Estimates for ideal, clean interfaces

According to estimated r²SCAN+rVV10, a film of SrNbO<sub>3</sub>(100) [Pnma] on Si(100) [Fd-3m] (remark: this method failed a lab check: work of separation) has an interfacial work of separation of 2.6 J m-2.

At the estimated r²SCAN+rVV10 level, P-3m1 Ba5Nb4O15(0001) on P63/mmc Al5C3N(0001) shows an interfacial work of separation of 0.75 J m-2.